# Neural-network predictions for materials that may not exist (not calculations)

At the ML-r²SCAN with HSE06 band edges level, Zn on the In site in rhombohedral Ge1 In2 Se2 [#160] (at the chemical potential limit most favorable to the defect) (remark: further charges may be stable) shows an E_form (EF at midgap) of 0.68 eV.

At the ML-r²SCAN with HSE06 band edges level, Cl on S's site in HgZn2S3 [Fdd2] (in the growth that favours it most) (remark: further charges may be stable) shows an E_form (EF at midgap) of 0.28 eV.

According to ML-r²SCAN with HSE06 band edges, Mg on Si's site in CdSiAsP [I212121] (in the growth that favours it most) (remark: further charges may be stable) has an E_form (EF at midgap) of 1.29 eV.

According to ML-r²SCAN with HSE06 band edges, Ca on the Nd site in orthorhombic Nd3 O6 Sc1 [#36] (at the chemical potential limit most favorable to the defect) (remark: further charges may be stable) has an E_form (EF at midgap) of -0.11 eV.